Machine-learning estimates, not calculations

At the ML-estimated HSE06 level, Mg on Ti's site next to Sc on Ti's site in rutile TiO2 [P42/mnm] (remark: shallow levels aren't counted) shows a (+/0) defect level above the top of the valence band of 0.33 eV. According to estimated HSE06, a sodium-for-magnesium substitution neighboring a phosphorus-for-oxygen substitution in rock-salt magnesium monoxide (remark: shallow levels aren't counted) has a (0/-) defect level above the top of the valence band of 2.78 eV. According to estimated HSE06, a magnesium-for-aluminum substitution neighboring a tin-for-aluminum substitution in 2H-aluminium nitride (remark: shallow levels aren't counted) has a (0/2-) defect level above the top of the valence band of 4.96 eV. At the ML-predicted HSE06 level, an aluminum-for-silicon substitution neighboring an iodine-for-nitrogen substitution in beta-trisilicon tetranitride (remark: shallow levels aren't counted) shows a (+/-) defect level above the top of the valence band of 4.12 eV. At the estimated HSE06 level, a fluorine-for-oxygen substitution neighboring a copper interstitial in sinoite (disilicon dinitride oxide) (remark: shallow levels aren't counted) shows a (2+/0) defect level above the top of the valence band of 2.54 eV. According to ML-predicted HSE06, a nitrogen-for-oxygen substitution neighboring a scandium-for-titanium substitution in tetragonal strontium titanium trioxide (remark: shallow levels aren't counted) has a (+/2-) defect level above the top of the valence band of 1.68 eV. According to surrogate HSE06, a carbon-for-oxygen substitution neighboring an iron-for-zirconium substitution in monoclinic zirconium(IV) oxide [#14] (remark: shallow levels aren't counted) has a (3-/4-) defect level above the top of the valence band of 4.2 eV. According to surrogate HSE06, Ta on Ga's site next to Zr on Ga's site in beta-Ga2O3 [C2/m] (remark: shallow levels aren't counted) has a (3+/2+) defect level above the top of the valence band of 2.97 eV. At the ML-predicted HSE06 level, an arsenic monovacancy neighboring an oxygen interstitial in zinc-blende aluminium arsenide (remark: shallow levels aren't counted) shows a (0/-) defect level above the top of the valence band of 1.36 eV. At the ML-estimated HSE06 level, interstitial Cl next to interstitial H in CuAu-I ordered InGaAs2 [P-4m2] (an ordered alloy) (remark: shallow levels aren't counted) shows a (2+/0) defect level above the top of the valence band of 0.05 eV. According to estimated HSE06, a carbon interstitial neighboring a cobalt interstitial in diamond cubic elemental silicon [#227] (remark: shallow levels aren't counted) has a (0/-) defect level above the top of the valence band of 0.87 eV. According to surrogate HSE06, a carbon-for-phosphorus substitution neighboring an yttrium-for-indium substitution in zinc-blende indium monophosphide (remark: shallow levels aren't counted) has a (0/-) defect level above the top of the valence band of 0.06 eV. According to ML-HSE06, an arsenic-for-boron substitution neighboring an arsenic-for-boron substitution in boron nitride (BN) [#216] (remark: shallow levels aren't counted) has a (0/2-) defect level above the top of the valence band of 5.48 eV. According to estimated HSE06, a copper interstitial neighboring a fluorine interstitial in corundum (aluminum(III) oxide) (remark: shallow levels aren't counted) has a (+/0) defect level above the top of the valence band of 3.26 eV. At the ML-estimated HSE06 level, a beryllium-for-silicon substitution neighboring a zirconium-for-silicon substitution in α-quartz silicon(IV) oxide (remark: shallow levels aren't counted) shows a (+/0) defect level above the top of the valence band of 0.07 eV. At the ML-estimated HSE06 level, a selenium-for-nitrogen substitution neighboring a vanadium interstitial in wurtzite gallium mononitride [#186] (remark: shallow levels aren't counted) shows a (2+/+) defect level above the top of the valence band of 2.36 eV.